Surrogate-model predictions

surrogate HSE06 predicts that one Ga atom in an interstitial position paired with F occupying one As site at nearest-neighbour distance in zinc-blende GaAs in F-43m (remark: shallow levels aren't counted) has a E(+3/+1) − E_VBM of 0.04 eV.